* amorphous silicon lanthanum aluminum oxynitride (La/(Si+La+Al) = 0.37, Al/(Si+La+Al) = 0.06, N/(N+O) = 0.1): ML-r2SCAN (remark: a learned potential made the glass) energy of formation -3.1 eV atom⁻¹
* ZrO2 with a crystalline Hf3Ta metal gate, with 4.5 O/nm² at the interface: ML-r2SCAN (remark: a learned potential made the glass; this method failed a lab check) effective work function 3.6 eV
* Sr6Ag2AuN [Aea2]: ML-r2SCAN ΔHf -0.4 eV atom⁻¹
* a-Al0.41Hf0.4B0.14P0.05O1.75: ML-r²SCAN+rVV10 (remark: a learned potential made the glass) formation energy E_f -3.3 eV atom⁻¹